# Output of a DFT surrogate for known or invented materials

| crystal | symmetry | case | theory | remark | result |
|---|---|---|---|---|---|
| monoclinic SrGaPaO₅ | #15 | oxygen vacancy (V_O) diffusion, ion charge: -2, path: the easiest | ML-HSE06 on a learned potential's paths | - | migration barrier 0.7 eV |
| Mo(110)/ZrO₂(001) (baddeleyite structure) | - | - | ML-r2SCAN+rVV10 | this method failed a lab check | work of separation 2.2 J/m² |
| monoclinic Na₃Gd₃Mg₂Pb₄Cl₂₄ | #10 | - | ML-r2SCAN+rVV10 | - | hole mass 2.5 m_e |
| amorphous Ge15Sb10Se75 | - | - | ML-r2SCAN+D3 | a learned potential made the glass | formation energy -0.1 eV/atom |
| a-Al₂₅.₆Zr₇.₂Ba₇.₂O₆₀ | - | - | ML-r2SCAN | a learned potential made the glass | static dielectric constant 12 |
| AgScS2 | I41/amd | - | ML-r2SCAN+rVV10 | - | formation energy -1.4 eV/atom |
| β-Ga₀.₅Al₁.₅O₃/β-Al₀.₅In₀.₂₅Ga₁.₂₅O₃ grown on β-Ga₂O₃(010) | - | - | an ML model of a dielectric-dependent hybrid + SOC | this method failed a lab check | electron barrier from the first layer into the second -1.2 eV |
| amorphous Al53Cu47 oxide | - | - | ML-r2SCAN+rVV10 | a learned potential made the glass | density 4.1 g/cm³ |